Within ML-DFT-r2SCAN, monoclinic MoBa3N4 (space group C2/c, monoclinic) is found to have a static dielectric constant ε0 of 17.
As2TeS6 (space group R3) was studied in ML-r2SCAN and r2SCAN+rVV10, where its static dielectric constant ε0 equals 26.
orthorhombic Al3C4 (space group Pna21, orthorhombic) was studied in ML-DFT-r2SCAN, where its static dielectric constant ε0 equals 16.
triclinic PtZn2O4 (space group P1, triclinic) was studied in ML-DFT-r2SCAN, where its static dielectric constant ε0 equals 12.
MnH8C11 (space group I-4) was studied in ML-DFT-r2SCAN, where its static dielectric constant ε0 equals 3.9.
Rb2MnBr4 (space group Pnma) was studied in ML-r2SCAN+U+rVV10 and HSE06, where its static dielectric constant ε0 equals 6.4.
Within ML-DFT-r2SCAN, trigonal GdInN2 (space group P3m1, trigonal) is found to have a static dielectric constant ε0 of 20.
orthorhombic HfAsO4F (space group Pmma, orthorhombic) was studied in ML-DFT-r2SCAN, where its static dielectric constant ε0 equals 11.
Within ML-r2SCAN and HSE06, RbKNaAlH2F4 (space group P42/mmc) is found to have a static dielectric constant ε0 of 7.
Within ML-r2SCAN+U and HSE06, MnF2 (space group Pbcn) is found to have a static dielectric constant ε0 of 8.
Within ML-DFT-r2SCAN, monoclinic Al7Ga5O17 (space group Cm, monoclinic) is found to have a static dielectric constant ε0 of 11.
Within ML-r2SCANh, monoclinic Sr2B2O5 (space group P21/c, monoclinic) is found to have a static dielectric constant ε0 of 7.
Within ML-DFT-r2SCAN, hexagonal AgLa3SiSe7 (space group P63, hexagonal) is found to have a static dielectric constant ε0 of 16.
Within ML-DFT-r2SCAN, monoclinic TiSr8Si2O14 (space group P21/c, monoclinic) is found to have a static dielectric constant ε0 of 16.
ZnFeInO4 (space group Iba2) was studied in ML-r2SCAN+U and HSE06, where its static dielectric constant ε0 equals 12.
orthorhombic Ag3Np2Rb2CsTe7 (space group Cmcm, orthorhombic) was studied in ML-r2SCAN+rVV10 and HSE06, where its static dielectric constant ε0 equals 12.